Estimates, from a fitted model

# ML-estimated forbidden gap [eV]; ML-estimated thermal conductivity [W/(m K)]; ML-estimated shear modulus [GPa]
Ca3Si0.6Sn0.4O, 0.74, 1.48, 47.0
NaSm0.5Dy0.5Te2, 1.93, 1.30, 19.0
RbErZnSe3, 2.54, 1.19, 17.8
Li2CuMo2O8, 2.29, 2.45, 36.0
Cs0.2Rb0.8Cl, 8.07, 1.19, 7.8
Ca0.8Sr0.2V3O7, 2.02, 3.56, 37.3
TmAgTeS, 1.68, 0.81, 23.6
Mn2PHO5, 5.13, 2.60, 37.9
RbAlS2, 4.57, 1.66, 10.9
Cs2Al2Cl6 (space group I4/m), 4.54, 0.76, 7.7
CaSbIO2, 3.28, 1.49, 19.8
SrTa6O16, 4.30, 2.70, 40.8
ZnPr2S1.88Se2.12, 2.08, 1.26, 29.6
K2NaFeO3, 2.64, 1.83, 19.9
La2ZrSe5, 1.08, 1.13, 34.2
Al0.19Hg0.81O2, 2.53, 1.94, 20.5
Cs4In2CuCl12, 2.44, 0.64, 7.6
LiCaH3, 3.83, 6.5, 52
K2HgSe2 (space group Pbam), 2.45, 0.85, 9.2
Li3La0.8Nd1.2B3O9 (space group P2_1/c), 6.09, 1.88, 47.5
V9Pb12O20F29, 2.91, 1.12, 21.3
CuH2, 2.93, 5.9, 28.5
Cd0.3Ca0.7O, 4.14, 6.0, 69
BaRb0.3Cs0.7AsS4 (space group Pnma), 2.86, 0.77, 9.4